{"compound": "Rh2Ni3", "space_group": "I4/mmm", "system": "(103) surface", "method": "ML-r²SCAN", "γ_surf [J/m2]": 2.30}
{"compound": "ZrAuMn4", "space_group": "I4/mmm", "system": "(112) surface", "method": "ML-r²SCAN", "γ_surf [J/m2]": 1.70}